Calculated results with some random noise added

{"formula": "monoclinic HfO2", "case": "Sc on Hf's site next to Ti on Hf's site", "xc": "approximate HSE06", "remark": "the host may rearrange around Sc_Hf–Ti_Hf(+1)", "thermodynamic charge transition level (+2/+1) from the valence band [eV]": -0.3}